# Learned estimates of DFT results for real and hypothetical materials (not first-principles results)

Pnma Ir3Si4(100) on Fm-3m SrO(100) by ML-r²SCAN+rVV10 with HSE06 band edges (remark: this method failed a lab check) → electron barrier 0.71 eV
MoO2(100) [P42/mnm]/V2O5(001) [P21/m] stack by ML-r²SCAN+rVV10 with HSE06 band edges (remark: this method failed a lab check) → electron barrier 0.33 eV
CuAu(110) [P4/mmm]/CaMnO3(100) [Pnma] stack by ML-r²SCAN+rVV10 with HSE06 band edges (remark: this method failed a lab check) → electron barrier 0.09 eV
FePd(101) [P4/mmm]/BeS(10-10) [P63mc] stack by ML-r²SCAN+rVV10 with HSE06 band edges (remark: this method failed a lab check) → electron barrier 2.09 eV
La(0001) [P63/mmc]/MgO2H2(0001) [P-3m1] stack by ML-r²SCAN+rVV10 with HSE06 band edges (remark: this method failed a lab check) → electron barrier 1.66 eV
ScPd3(110) [Pm-3m]/LaGaO3(001) [Pnma] stack, coincidence cell 2 by ML-r²SCAN+rVV10 with HSE06 band edges (remark: this method failed a lab check) → electron barrier 2.09 eV
PrH2(111) [Fm-3m]/MgO(100) [Fm-3m] stack by ML-r²SCAN+rVV10 with HSE06 band edges (remark: this method failed a lab check; 4f levels left out) → electron barrier 2.58 eV
Ni3P(100) [I-4]/BaTe2(112) [I4/mcm] stack by ML-r²SCAN+rVV10 with HSE06 band edges (remark: this method failed a lab check) → electron barrier 0.76 eV
Fd-3m LuIr2(111) on R-3m GeSb2Te4(0001) by ML-r²SCAN+rVV10 with HSE06 band edges (remark: this method failed a lab check) → electron barrier 0.07 eV
Na(110) [Im-3m]/MgSiN2(120) [Pna21] stack by ML-r²SCAN+rVV10 with HSE06 band edges (remark: this method failed a lab check) → electron barrier 2.79 eV
CuS2(100) [Pa-3]/GaSb(100) [F-43m] stack by ML-r²SCAN+rVV10 with HSE06 band edges (remark: this method failed a lab check) → electron barrier 0.78 eV
TmTl(111) [Pm-3m]/GaSb(111)A [F-43m] stack by ML-r²SCAN+rVV10 with HSE06 band edges (remark: this method failed a lab check; 4f levels left out) → electron barrier 0.40 eV
VTc(100) [Pm-3m]/AlN(10-10) [P63mc] stack by ML-r²SCAN+rVV10 with HSE06 band edges (remark: this method failed a lab check) → electron barrier 2.58 eV
Nb(110) [Im-3m]/Nd2O2Te(103) [I4/mmm] stack by ML-r²SCAN+rVV10 with HSE06 band edges (remark: this method failed a lab check; 4f levels left out) → electron barrier 0.44 eV
Ti3Al(0001) [P63/mmc]/B6As(0001) [R-3m] stack by ML-r²SCAN+rVV10 with HSE06 band edges (remark: this method failed a lab check) → electron barrier 1.05 eV
Immm Nb3B4(001) on Pca21 ZrO2(100) by ML-r²SCAN+rVV10 with HSE06 band edges (remark: this method failed a lab check) → electron barrier 1.40 eV